Machine-learning estimates for real and hypothetical materials (not simulated directly).

We ran ML-HSE06 on rhombohedral SnGa4Se8 [R3m] and found that its estimated bandgap is 0.43 eV.
We ran ML-r2SCAN+rVV10 on rhombohedral C15F24Cl2FeN24O8 [R3] and found that its modulus of rigidity is 5.3 GPa.
We ran ML-r2SCAN with HSE06's shift on amorphous Ta-Bi-O-N (cation ratio Ta:Bi = 94:6, N/(N+O) = 0.38) (remark: a learned potential made the glass; this method failed a lab check) and found that its estimated Tauc gap is 3.28 eV.
When a neutral Sb monovacancy (V_Sb) in monoclinic BiBa2SbO6 [C2/m] (under antimony-rich conditions) is calculated with ML-r2SCAN, the E_form is 8.16 eV.
We ran ML-HSE06 on tetragonal PbHf2Al2Sr3O12 [I4_1/acd] and found that its formation energy is -2.95 eV/atom.
We ran ML-r2SCAN on tetragonal AuPtTi4 [P4/mcc] and found that its formation energy is -0.49 eV/atom.
When the β-(AlxIn1−x)2O3 (x = 0.75)/β-AlInxGa1−xO3 (x = 0.25) heterojunction on β-Al0.5In0.5GaO3(−201) is calculated with an ML model of a dielectric-dependent hybrid + spin-orbit coupling (remark: this method failed a lab check), the conduction band lineup (β-AlIn0.25Ga0.75O3 measured from β-Al1.5In0.5O3) is -0.44 eV.
When amorphous Ge–Sb–Te–Se (47 at.% Ge, 10 at.% Sb, 11 at.% Te and 32 at.% Se) is calculated with ML-r2SCAN+rVV10 (remark: a learned potential made the glass), the tensile modulus is 33.0 GPa.
We ran ML-r2SCAN+rVV10 on monolayer Sb2Te3 on Ni(100) and found that its work of separation without relaxation is 2.68 J m⁻².
We ran ML-r2SCAN on Ca2ThSi8O20 [I422] and found that its formation energy is -3.23 eV/atom.
We ran ML-r2SCAN on trigonal SrLa2O7B2 [P3m1] and found that its incompressibility is 113 GPa.
We ran ML-HSE06 on Na2Zn6S7 [I4mm] and found that its estimated bandgap is 3.07 eV.